Machine-learning estimates, not calculations

At the estimated HSE06 level, Se occupying one Si site with the Zr-on-Si substitution as its nearest neighbour in silicon shows a reaction energy gain for Se_Si(+2) + Zr_Si(0) → Se_Si–Zr_Si(+2) of 0.65 eV. According to ML-estimated HSE06, Al on Hf's site next to a vacancy of Hf in HfZrO4 in Pc (an ordered alloy) has a binding energy associated with Al_Hf(-1) + v_Hf(-4) → Al_Hf–v_Hf(-5) of 0.07 eV. At the surrogate HSE06 level, the 1NN complex of a single Co interstitial with W occupying one Al site in alpha-Al2O3 in R-3c shows an association energy for W_Al(-2) + Co_i(-1) → W_Al–Co_i(-3) of 1.61 eV. At the ML-estimated HSE06 level, O at an interstitial site directly beside a single Ag atom replacing Ga in β-Ga2O3 (remark: shallow levels aren't counted) shows a ε(0/-1) − E_V of 1.75 eV. According to ML-HSE06, Re on the Ga sublattice and one Cl atom in an interstitial position side by side in cubic GaP has a charge-conserving binding energy for Re_Ga(0) + Cl_i(+1) → Re_Ga–Cl_i(+1) of 0.88 eV. According to ML-estimated HSE06, the nearest-neighbour pair of Cd substituting for Ga and a single Co interstitial in wurtzite GaN in P63mc (remark: shallow levels aren't counted) has a ε(+2/+1) above the valence band maximum of 0.53 eV. At the ML-predicted HSE06 level, one Be atom in place of a host In atom in the first coordination shell of one Ga atom in place of a host O atom in cubic In2O3 shows a complex binding energy, Be_In(-1) + Ga_O(+3) → Be_In–Ga_O(+2) of 3.02 eV. According to ML-estimated HSE06, Al on Zn's site next to As on Zn's site in zinc-blende ZnS in F-43m has a defect-pair binding energy for Al_Zn(+1) + As_Zn(+1) → Al_Zn–As_Zn(+2) of -0.26 eV. According to ML-HSE06, an In_Hf substitution beside an iron atom occupying a hafnium site in m-HfO2 (remark: shallow levels aren't counted) has a +1/0 level, VBM-referenced of 0.55 eV. At the surrogate HSE06 level, the In_Si-K_i pair in hafnon, HfSiO4 shows a complex binding energy, In_Si(-1) + K_i(-1) → In_Si–K_i(-2) of 0.59 eV. According to estimated HSE06, Co on Ge's site next to interstitial O in diamond-cubic Ge (remark: shallow levels aren't counted) has a transition level below conduction band (0/-1) of 0.31 eV. At the ML-HSE06 level, the P_C-V_C pair in 4H-SiC (remark: shallow levels aren't counted) shows an energy of the +3/+1 transition above the valence band top of 1.09 eV. At the ML-estimated HSE06 level, Mg occupying one Zn site next to a single Y atom replacing Zn in ZnTe in F-43m shows a pair binding energy for a Fermi level at the conduction band's bottom of 0.06 eV. According to ML-estimated HSE06, a C vacancy beside a Ge_C substitution in cubic diamond (C) (remark: shallow levels aren't counted) has a ε(0/-1) − E_V of 1.85 eV. At the estimated HSE06 level, a complex of substitutional Hf on the Si sublattice and Mn on the Si site in β-Si3N4 in P63/m shows a binding energy (positive if they attract) (Fermi level at the conduction band's bottom) of -1.43 eV. According to ML-estimated HSE06, Nb on Ga's site next to a vacancy of As in zinc-blende GaAs has a charge-neutral pair binding energy of 1.3 eV. At the surrogate HSE06 level, a complex of aluminum in place of one tin atom and a phosphorus atom occupying an oxygen site in rutile SnO2 in P42/mnm (remark: shallow levels aren't counted) shows a +4/+2 charge-state transition energy above the VBM of 1.59 eV. According to surrogate HSE06, an extra Be atom between lattice sites paired with substitutional F on the O site at nearest-neighbour distance in m-ZrO2 (remark: shallow levels aren't counted) has a thermodynamic +1/-1 level above the valence band of 4.84 eV. According to ML-HSE06, interstitial N as a nearest neighbour of one Fe atom in an interstitial position in wurtzite BeO in P63mc (remark: shallow levels aren't counted) has a +5/+3 charge-state transition energy above the VBM of 0.17 eV. According to ML-predicted HSE06, interstitially diffusing Ta [+5] in bixbyite Sc2O3 has an energy barrier for diffusion (excluding formation) of 2.5 eV. At the ML-estimated r2SCAN level, mobile interstitial Zr in charge state +2 in hexagonal La2O3 shows a kinetic barrier to long-range diffusion of 1.47 eV. At the surrogate HSE06 level, a single Fe interstitial and Sc on the Y sublattice side by side in C-type Y2O3 (remark: shallow levels aren't counted) shows a transition level above valence band (+2/+1) of 2.25 eV. According to surrogate HSE06, an interstitial K atom and H at an interstitial site on neighbouring sites in alpha-quartz SiO2 in P3221 has a binding energy in the neutral charge state of 4.64 eV. According to ML-estimated HSE06, a nearest-neighbor pair of a selenium atom occupying a nitrogen site and boron on the aluminum site in wurtzite AlN in P63mc has a binding energy (positive if they attract) (Fermi level at the conduction band's bottom) of 1.75 eV.